Estimated by a model fitted to DFT

{"compound": "BaGeF6(11-20) grown on YN(100)", "method": "surrogate r2SCAN+rVV10", "work per unit area to separate the interface into two free surfaces [J/m^2]": 0.77}
{"compound": "Fm-3m NbC(100) on Fm-3m TiN(100)", "method": "surrogate r2SCAN+rVV10", "work per unit area to separate the interface into two free surfaces [J/m^2]": 1.27}